A fitted model's guesses:

Be3MgS4(114) surface [P-4m2] | ML-DFT (r2SCAN) | ionization potential 6.5 eV
CaHfN2(001) surface [P4/nmm] | ML-DFT (r2SCAN) | ionization potential 3.0 eV
P2Zn3(101) surface [P42/nmc] | ML-DFT (r2SCAN) | ionization potential 4.6 eV
CdS(110) surface [F-43m] | ML-r2SCAN+rVV10 | ionization potential 6.3 eV